Estimated by a model fitted to DFT

According to surrogate r²SCAN+rVV10, Fm-3m HfO2(110) on F-43m ZnSe(110) has a work of separation W_sep of 0.76 J/m^2. According to surrogate r²SCAN+rVV10, the defect chalcopyrite ZnAl2Se4 (001)/tetragonal SrWO4 (001) interface has a work of separation W_sep of 0.96 J/m^2.